{"compound": "ScP", "space_group": "Cmcm, #63", "system": "phosphorus vacancy diffusion, path: the easiest", "method": "ML-r2SCAN on a learned potential's paths", "barrier height for migration [eV]": 1.7}
{"compound": "ScCu–Si(110) interface, with Ti segregated at the interface", "method": "ML-r2SCAN with HSE06 band edges", "remark": "this method failed a lab check", "n-type SBH [eV]": 0.3}
{"compound": "(11-2)-oriented TcH8As4O16 surface", "space_group": "P-1, #2", "method": "ML-r²SCAN", "ionisation energy [eV]": 6.3}
{"compound": "Si0.8125Ge0.0625Sn0.125–AlAs heterointerface, coherently strained to (110)-oriented In0.3375Al0.6625As", "method": "ML-HSE06 with spin–orbit coupling", "remark": "this method failed a lab check", "valence band offset (Si0.8125Ge0.0625Sn0.125 relative to AlAs) [eV]": 0.7}
{"compound": "CsKBa4Re2O12", "space_group": "C2/c, #15", "method": "ML-r²SCAN", "ion-clamped dielectric constant (r²SCAN)": 4.0}
{"compound": "CsK2Rb2AgHg3O6", "space_group": "I-4m2", "method": "ML-HSE", "predicted band gap [eV]": 2.9}
{"compound": "AlAs0.0625P0.9375/Al0.375Ga0.625As on GaP(001)", "method": "ML-HSE06 with spin–orbit coupling", "remark": "this method failed a lab check", "conduction band offset (Al0.375Ga0.625As relative to AlAs0.0625P0.9375) [eV]": 0.5}
{"compound": "Cs2PoS2", "space_group": "Cmc2_1, #36", "method": "ML-r2SCAN+rVV10", "K0 [GPa]": 18}